amorphous Ga₂₇As₁₃Se₆₀ was studied in ML-r2SCAN+rVV10 (remark: a learned potential made the glass), where its mass per unit volume equals 4.60 g/cm3.
Within ML-r2SCAN+rVV10, amorphous Zr58Ti34La8 oxide (remark: a learned potential made the glass) is found to have a mass per unit volume of 5.10 g/cm3.
amorphous Ca₂₀Te₅₆Se₂₄ was studied in ML-r2SCAN+rVV10 (remark: a learned potential made the glass), where its mass per unit volume equals 5.03 g/cm3.
Within ML-r2SCAN+rVV10, amorphous Ge14As17Si41Se28 (remark: a learned potential made the glass) is found to have a mass per unit volume of 3.80 g/cm3.
amorphous 36.4Al₂O₃–48.5SiO₂–12.1B₂O₃–3P₂O₅ (mol%) was studied in ML-r2SCAN+rVV10 (remark: a learned potential made the glass), where its mass per unit volume equals 2.51 g/cm3.
amorphous Zr₀.₄₆Sr₀.₂₄Hf₀.₁₆Si₀.₁₄O₁.₃₀₂N₀.₃₀₅ was studied in ML-r2SCAN+rVV10 (remark: a learned potential made the glass), where its mass per unit volume equals 5.47 g/cm3.
Within ML-r2SCAN+rVV10, amorphous 62ZnO–21SnO₂–17HfO₂ (mol%) (remark: a learned potential made the glass) is found to have a mass per unit volume of 6.73 g/cm3.
Within ML-r2SCAN+rVV10, amorphous 53SnO₂-47GeO₂ (mol%) (remark: a learned potential made the glass) is found to have a mass per unit volume of 5.43 g/cm3.
Within ML-r2SCAN+rVV10, amorphous 47.3HfO₂–42.9SiO₂–9.9Al₂O₃ (mol%) (remark: a learned potential made the glass) is found to have a mass per unit volume of 5.49 g/cm3.
amorphous 36.1In₂O₃–42.2SnO₂–21.8SiO₂ (mol%) was studied in ML-r2SCAN+rVV10 (remark: a learned potential made the glass), where its mass per unit volume equals 6.09 g/cm3.
Within ML-r2SCAN+rVV10, amorphous Sb₅₁Si₁₈Te₃₁ (remark: a learned potential made the glass) is found to have a mass per unit volume of 5.44 g/cm3.
Within ML-r2SCAN+rVV10, non-crystalline Si0.61Ca0.3Mg0.09OxNy (N/(N+O) = 0.29) (remark: a learned potential made the glass) is found to have a mass per unit volume of 2.83 g/cm3.